Machine-learning estimates, not calculations

* monoclinic hafnium oxide [P2₁/c, no. 14], arsenic–magnesium complex (As_Hf–Mg_Hf): ML-DFT-HSE06 binding energy of the complex (positive means attraction) for As_Hf⁺ + Mg_Hf⁰ → (As_Hf-Mg_Hf)⁺ 0.71 eV